Properties predicted by machine learning for possibly hypothetical materials.

ML-r2SCAN+rVV10 predicts that monoclinic SrSi2Bi2 (space group P21/m) has a bare Drude plasma energy of 3.77 eV.